Surrogate-model predictions

Q: What does ML-estimated HSE06 give for Ca on In's site next to Hf on In's site in InGaZnO4 (P2/m) (an ordered alloy)?
A: The fixed-charge binding energy (q = +1) is 0.21 eV.

Task: estimate the surrogate DFT-HSE06 result for the complex formed by a Fe-on-Al substitution and vanadium in an interstitial position in corundum (alumina).
Answer: binding energy of the complex (p-type limit, EF = Ev, positive means attraction) -1.51 eV

Task: estimate the ML-estimated HSE06 result for one Li atom in an interstitial position adjacent to substitutional Sn on the Zn site in wurtzite ZnO (P63mc).
Answer: complex binding energy with E_F at the valence band's top -0.95 eV

Q: What does ML-estimated HSE06 give for Ga on Ge's site next to interstitial Fe in germanium?
A: The binding energy of the complex formed via Ga_Ge(-1) + Fe_i(+1) + h⁺ → Ga_Ge–Fe_i(+1) is 0.53 eV.

Task: estimate the ML-estimated HSE06 result for Be on Hf's site next to Cu on Hf's site in baddeleyite-type HfO2.
Answer: binding energy (attraction positive) for Be_Hf(-2) + Cu_Hf(-3) → Be_Hf–Cu_Hf(-5) -0.67 eV

Task: estimate the ML-HSE06 result for Cd on the Ga site next to a N_i interstitial in wurtzite GaN.
Answer: binding energy (positive if they attract) (Fermi level at the conduction band's bottom) -0.42 eV

Q: What does ML-estimated HSE06 give for the Ga-on-Si substitution paired with a single P atom replacing Si at nearest-neighbour distance in β-Si3N4 (P63/m)?
A: The binding energy (positive if they attract) (Ga_Si(-1) + P_Si(-3) → Ga_Si–P_Si(-4)) is -1.41 eV.

Task: estimate the estimated HSE06 result for Nb at a site normally held by Si in the first coordination shell of an extra N atom between lattice sites in quartz (SiO2) (P3221).
Answer: binding energy evaluated at the conduction band's bottom -0.02 eV

Task: estimate the ML-estimated HSE06 result for an extra O atom between lattice sites in the first coordination shell of Pd on the Si sublattice in diamond cubic Si.
Answer: defect-pair binding energy for Pd_Si(+1) + O_i(0) → Pd_Si–O_i(+1) 0.36 eV

Task: estimate the estimated HSE06 result for Re at a site normally held by In directly beside Zn substituting for In in bixbyite In2O3.
Answer: association energy for Re_In(+3) + Zn_In(-1) → Re_In–Zn_In(+2) 1.36 eV

Q: What does estimated HSE06 give for the Mo_Zr-Mn_i complex in monoclinic ZrO2?
A: The fixed-charge binding energy for Mo_Zr(-1) + Mn_i(-1) + e⁻ → Mo_Zr–Mn_i(-3) is 0.59 eV.

Task: estimate the estimated HSE06 result for a complex of the Sb-on-C substitution and an extra N atom between lattice sites at nearest-neighbour separation in 4H-SiC.
Answer: binding energy of the complex formed via Sb_C(+1) + N_i(-1) → Sb_C–N_i(0) 0.54 eV

Q: What does ML-estimated HSE06 give for C substituting for O paired with substitutional Y on the Hf sublattice in HfSiO4 (I41/amd)?
A: The E_B (neutral) is 3.08 eV.

Task: estimate the surrogate HSE06 result for substitutional S on the O sublattice paired with a H atom at an interstitial site in A-La2O3.
Answer: pair binding energy at total charge +1 0.5 eV

Task: estimate the ML-HSE06 result for Ge substituting for Ga and Zr substituting for Ga side by side in zinc-blende GaP.
Answer: binding energy (positive if they attract) (between neutral defects) 0.52 eV

Q: What does estimated HSE06 give for Ti substituting for C beside a S atom occupying a C site in diamond?
A: The stabilization energy of the pair in S_C(0) + Ti_C(-1) → S_C–Ti_C(-1) is 1.94 eV.

Q: What does estimated HSE06 give for Fe replacing a Zr atom next to a H_i interstitial in HfZrO4 (Pc) (an ordered alloy)?
A: The binding energy (positive if they attract) (Fermi level at the host's own trapped hole's level) is 0.02 eV.

Task: estimate the ML-estimated HSE06 result for one Ca atom in place of a host Al atom with one P atom in place of a host Al atom as its nearest neighbour in wurtzite AlN.
Answer: binding energy (positive if they attract) (Ca_Al(-1) + P_Al(+2) → Ca_Al–P_Al(+1)) 1.4 eV

Task: estimate the estimated HSE06 result for an interstitial F atom next to Si substituting for W in bulk 2H-WS2.
Answer: energy gain upon Si_W(0) + F_i(-1) → Si_W–F_i(-1) 0.38 eV